Machine-learning estimates, not calculations

Calculations on K on Ti's site next to Nb on Ti's site in anatase TiO2 [I41/amd] with ML-HSE06 hybrid DFT yield an E_bind (energy cost of separating the pair) for Fermi energy at the conduction band edge of 0.3 eV.
Calculations on the Ga-Nb pair (Ga_Al–Nb_Al) in AlN (aluminium nitride) with ML-HSE06 hybrid DFT yield an E_bind (energy cost of separating the pair) for Ga_Al (q = 0) + Nb_Al (q = +1) -> (Ga_Al-Nb_Al) (q = +1) of 0.03 eV.
Calculations on the Te-Te pair (Te_O–Te_O) in o-hafnium(IV) oxide [Pca21, orthorhombic] with ML-predicted HSE06 hybrid DFT yield an E_bind (energy cost of separating the pair) for Te_O (q = 0) + Te_O (q = +2) -> (Te_O-Te_O) (q = +2) of 1.47 eV.
Calculations on the Ga-Sr pair (Ga_P–Sr_In) in InP (indium monophosphide) with ML-predicted HSE06 hybrid DFT yield an E_bind (energy cost of separating the pair) for neutral pair from neutral constituents of 1.23 eV.
Calculations on the Li-Na pair (Li_i–Na_i) in alpha-quartz silicon(IV) oxide [P3221, trigonal] with ML-estimated HSE06 hybrid DFT yield an E_bind (energy cost of separating the pair) for Li_i (q = -1) + Na_i (q = +1) -> (Li_i-Na_i) (q = 0) of 2.18 eV.
Calculations on the N-Be pair (N_C–Be_i) in diamond (carbon) with estimated HSE06 hybrid DFT yield an E_bind (energy cost of separating the pair) for N_C (q = 0) + Be_i (q = 0) -> (N_C-Be_i) (q = 0) of 2.61 eV.
With surrogate HSE06 hybrid DFT, we obtain for the Ga-P pair (Ga_O–P_Zr) in monoclinic zirconium(IV) oxide an E_bind (energy cost of separating the pair) for Ga_O (q = +5) + P_Zr (q = +1) -> (Ga_O-P_Zr) (q = +6) of 0.79 eV.
Calculations on Ge on Hf's site next to a vacancy of Zr in HfZrO4 [Pc] (an ordered alloy) with ML-predicted HSE06 hybrid DFT yield an E_bind (energy cost of separating the pair) for Ge_Hf (q = 0) + V_Zr (q = -1) -> (Ge_Hf-V_Zr) (q = -1) of 0.6 eV.